ML-HSE06 predicts that a (111) slab of Sc2SiSe5 (C2/m, no. 12) (from the bulk band edges) has an E_vac − E_VBM of 6.22 eV.